Estimates, from a fitted model

For each compound: ML-estimated elastic stiffness c_13 [GPa]; ML-estimated thermal conductivity λ [W/(m K)]
EuSeF: 35 2.18
Ge2V: 58 10.2
Mo5GeRh2: 170 9.6
Al5IrCe: 55 17.1
Hf0.1Zr0.9O: 130 4.70
RhC: 200 28.1